According to ML-DFT (r2SCAN), Sr6La3Zn6Pd20 [No. 8] has a shear elastic modulus of 30.9 GPa.
According to ML-DFT (r2SCAN), LaPr2NbIn4O13 [No. 74] has a shear elastic modulus of 71 GPa.
According to ML-r2SCAN+rVV10, Tl2HgSiSe4 [Cm] has a shear elastic modulus of 9.9 GPa.
According to ML-DFT (r2SCAN), Zn2AuTaN4 [No. 31] has a shear elastic modulus of 44.8 GPa.
At the ML-DFT (r2SCAN) level, Y3AgGa2 [No. 123] shows a shear elastic modulus of 33.8 GPa.
At the ML-DFT (r2SCAN) level, Zr6VPd4RuPb4 [No. 38] shows a shear elastic modulus of 47.3 GPa.
At the ML-DFT (r2SCAN) level, Ir2WO6 [P42/mnm] shows a shear elastic modulus of 91 GPa.
According to ML-DFT (r2SCAN), BiZr3O [No. 221] has a shear elastic modulus of 28.0 GPa.